# Machine-learning estimates for real and hypothetical materials (not first-principles results)

* Sb(0001) on TiSi2(010) (C54 structure): ML-r²SCAN+rVV10 (remark: this method failed a lab check) work of separation 0.94 J/m²
* Ca(H2PO4)2·4H2O in P-1: ML-r²SCAN+rVV10 mean electron mass 0.54 electron masses